Rough figures, taken from calculations and perturbed at random.

With exchange and correlation described by approximate r2SCAN, the energy at the Ge site in the second atomic layer of Si0.75Ge0.25 relative to the main interface site for Al in place of Ge or Si at the interface of Si0.75Ge0.25 on Si(110) (1.19×10¹⁴ per cm²) (remark: the alloy is an ordered stand-in) is 0.0 eV.
When an interfacial Fe impurity occupying the Al, Ga or In site in the In0.5Al0.5As-on-In0.5Ga0.5As(001) heterostructure (2D concentration of 1.44×10¹⁴ atoms per cm²) is treated with approximate r2SCAN, the total energy with the impurity replacing Ga in the fourth atomic layer of In0.5Ga0.5As minus that with it at the main interface site is about -0.03 eV.
Question: For substitutional Be on Ge or Si sites at the Ge/Si(001) interface (2D concentration of 1.69×10¹⁴ atoms per cm²), what is the energy on the substitutional site in the interior of Si relative to the main interface site in approximate HSE06? Answer: 1.15 eV.
Note on Ga in place of Ge or Si at the interface of Si on Si0.75Ge0.25(001) (1.66×10¹⁴ per cm²) (remark: the alloy is an ordered stand-in): energy on the Si site in the first atomic layer of Si0.75Ge0.25 relative to the main interface site with approximate r2SCAN is about 0.04 eV.
Within approximate r2SCAN, the relative energy (Ge site in bulk-like Si0.75Ge0.25 vs. main interface site) for Tl_Ge or Tl_Si at the interface between Si and the Si0.75Ge0.25(001) substrate (2D concentration of 1.66×10¹⁴ atoms per cm²) (remark: the alloy is an ordered stand-in) comes to about 0.05 eV.
For S in place of N at the interface of In0.25Ga0.75N on GaN(0001) (2.85×10¹⁴ per cm²), the approximate r2SCAN energy on the N site in the first atomic layer of In0.25Ga0.75N relative to the main interface site is about -0.06 eV.
Q: What is the approximate HSE06 interstitial site energy in the bulk-like region of Si0.5Ge0.5, referenced to the main interfacial site for interstitial hydrogen at the interface of Si0.5Ge0.5 grown on (110)-oriented silicon (2D concentration of 1.19×10¹⁴ atoms per cm²) (remark: the alloy is an ordered stand-in)? A: 0.0 eV.
If approximate r2SCAN is used for Al replacing Ge or Si at the interface between Si0.75Ge0.25 and the Si(110) substrate (2D concentration of 1.19×10¹⁴ atoms per cm²) (remark: the alloy is an ordered stand-in), the resulting ΔE vs. main interface site (Si site, atomic layer 5 of Si) is 0.14 eV.
The table lists the approximate r2SCAN ΔE vs. main interface site (Si site, atomic layer 5 of Si) for Al in place of Ge or Si at the interface of Si0.75Ge0.25 on Si(110) (1.19×10¹⁴ per cm²) (remark: the alloy is an ordered stand-in) as about 0.2 eV.
Modelling C replacing Ge or Si at the interface between Si0.5Ge0.5 and the Si(110) substrate (2D concentration of 1.19×10¹⁴ atoms per cm²) (remark: the alloy is an ordered stand-in) with approximate r2SCAN, one finds that the relative energy (Si site in the 2nd Si atomic layer vs. main interface site) is about 0.0 eV.
The short answer is that the approximate r2SCAN relative energy of an interstitial in bulk silicon (main interface site as zero) for interstitial hydrogen at the interface of Si0.5Ge0.5 grown on (111)-oriented silicon (2D concentration of 1.95×10¹⁴ atoms per cm²) (remark: the alloy is an ordered stand-in) is -0.05 eV.
Note on Li as an interstitial at the interface of Ge on Si(001) (1.69×10¹⁴ per cm²): relative energy of an interstitial in bulk germanium (main interface site as zero) with approximate HSE06 is about 0.08 eV.
